Properties predicted by machine learning for known or invented materials.

| formula | symmetry | method | bulk modulus B0 [GPa] |
|---|---|---|---|
| Mo2Sc18PoO36 | P-3, No. 147 | ML-DFT-r2SCAN | 177 |
| Ba4MgNpScGaO10 | P63/m | ML-DFT-r2SCAN | 106 |
| Sr3BaF8 | Pm-3m, No. 221 | ML-DFT-r2SCAN | 71 |
| ZrNb2Si2 | R-3m | ML-r2SCAN+rVV10 | 176 |
| Co5MoTi6 | P4/nmm, No. 129 | ML-DFT-r2SCAN | 164 |
| TiCoBaS3 | Cmcm, No. 63 | ML-DFT-r2SCAN | 66 |
| TbPd4As2 | Pnnm | ML-DFT (LDA) | 165 |
| Sn2MgSc2 | Cmc21, No. 36 | ML-DFT-r2SCAN | 64 |
| Zn2Cu3La2 | Cmcm, No. 63 | ML-DFT-r2SCAN | 72 |
| AgZnLu4Ba7O17 | P4/mmm, No. 123 | ML-DFT-r2SCAN | 113 |
| Ga3Rh4Hf | I4/mmm, No. 139 | ML-r2SCAN+rVV10 | 215 |
| Th4MgPd | F-43m | ML-DFT-r2SCAN | 65 |